Note: every value here is a machine-learned estimate of the named method's result; none was calculated or measured. Some random noise has been added.

The ML-predicted HSE06 functional places the full dissociation energy (cost of separating the cluster into a vacancy and individual dopants, all neutral) for a cluster of two As and two Zn substituted next to a vacancy in germanium at 5.0 eV.
In the ML-predicted HSE06 description of Re substituting for Si and Ru at an interstitial site on neighbouring sites in SiGe (F-43m), the binding energy (energy released when two neutral defects form a neutral pair) is about 2.1 eV.
For a system consisting of a vacancy with three Sb on neighbouring lattice sites in silicon with the Pd_i defect attached (remark: all defects neutral), the ML-predicted HSE06 binding energy of the added interstitial is 2.01 eV.
The ML-predicted HSE06 value of the pair binding strength (energy by which the neutral pair lies below its separate neutral constituents) for vanadium occupying one Ge site as a nearest neighbour of the Hf_Si substitutional defect in SiGe, ordered as zinc blende (the real alloy is random) is about 1.84 eV.
Our ML-predicted HSE06 estimate of the total binding energy (neutral cluster relative to all its separate neutral parts, positive if bound) for a vacancy with one S and two Bi on neighbouring lattice sites in Si is 6.5 eV.
The ML-predicted HSE06 data give the pair binding energy (energy of the isolated neutral defects minus that of the neutral pair) for substitutional Zr on the Ge site paired with the S interstitial at nearest-neighbour distance in SiGe as about 2.19 eV.
In the ML-predicted HSE06 description of interstitial Hf bound to a complex of one vacancy and four P on adjoining lattice sites in germanium, the capture energy (drop in energy on adding one neutral interstitial to the neutral cluster) is 3.1 eV.
Using ML-predicted HSE06, we find that the neutral-pair binding energy for SiGe (F-43m) with an extra Zr atom between lattice sites sitting right next to a single Nb atom replacing Ge is 1.65 eV.
With exchange and correlation described by ML-predicted HSE06, the cluster binding energy (isolated neutral vacancy and dopants minus the neutral cluster) for a vacancy with one B and one Sn on neighbouring lattice sites in Ge is about 0.7 eV.
Result for a vacant Ge site in the first coordination shell of the Sr-on-Si substitution in SiGe, ordered as zinc blende (the real alloy is random) (remark: all defects neutral), ML-predicted HSE06 level, defect-defect binding energy: 3.1 eV.
Question: For one C atom in place of a host Si atom with Ru at an interstitial site as its nearest neighbour in SiGe, what is the binding energy (neutral pair relative to its separate neutral parts, positive if bound) in ML-predicted HSE06? Answer: 0.3 eV.
The predicted neutral-state binding energy for an interstitial Co atom as a nearest neighbour of the Ti_Si substitutional defect in Si (Fd-3m), using ML-predicted HSE06, is 0.96 eV.
Applied to germanium containing Cu at a site normally held by Ge and Sr on a host lattice site as nearest neighbours, ML-predicted HSE06 gives the binding energy (cost of moving the two defects far apart, all species neutral) as 1.8 eV.
